Machine-learning estimates for real and hypothetical materials (not first-principles results)

We ran ML-DFT-r2SCAN on Co<sub>7</sub>Ni<sub>9</sub>Pd<sub>7</sub>PtRh<sub>2</sub> [I4mm] and found that its bulk resistivity × electron mean free path is 9 ×10⁻¹⁶ Ω m².

We ran ML-r²SCAN+U on LiMgCr(PO<sub>4</sub>)<sub>2</sub> [P2<sub>1</sub>] and found that its energy distance to the next-lowest conduction band with the same spin orientation is 0.0 eV.

When SiTeO [P2<sub>1</sub>/c] is calculated with ML-r²SCAN+rVV10, the F<sub>vib</sub> including zero-point energy at 100 K is 59 meV/atom.

When Ca2AuGeTe4 [P2/m] is calculated with ML-r²SCAN+rVV10, the predicted band gap including spin-orbit coupling is 0.0 eV.

We ran ML-DFT-r2SCAN on Zr<sub>5</sub>Sc<sub>3</sub>Si<sub>2</sub>Ni<sub>4</sub>Pd<sub>15</sub> [P2/m] and found that its characteristic Debye temperature Θ is 355 K.

When K<sub>2</sub>NaTaO<sub>6</sub> [Fm-3m] (at 300 K) is calculated with ML-DFT-r2SCAN, the phonon thermal diffusivity is 0.9 mm²/s.

When VMnCu<sub>2</sub> [P6<sub>3</sub>mc] is calculated with ML-DFT-r2SCAN, the C<sub>abs</sub>/V of a small sphere in water (400–700 nm) is 12 μm²/μm³.

When a Se atom occupying a P lattice site in aluminum phosphide [P6<sub>3</sub>mc] is calculated with ML-DFT-HSE06 (remark: further charges may be stable), the E<sub>c</sub> − ε(+/0) is 0.0 eV.

When LiGdTe<sub>2</sub> [R-3m] (at 300 K) is calculated with ML-r²SCAN+rVV10, the percent of lattice heat conduction due to interband phonon tunneling is 7.

We ran ML-r²SCAN+rVV10 on RaNaNb<sub>2</sub>P<sub>2</sub>S<sub>13</sub> [P-1] (at 300 K) and found that its lattice part of the thermal conductivity along c is 0.6 W/m-K.

When calcium indium sulfide [I-42m] (at 300 K) is calculated with ML-r²SCAN+rVV10, the phonon thermal diffusivity is 2.0 mm²/s.

We ran ML-DFT-r2SCAN on orthorhombic Sr2IrAgAl4 [Amm2] and found that its S-wave velocity V<sub>S</sub> is 2.6 km/s.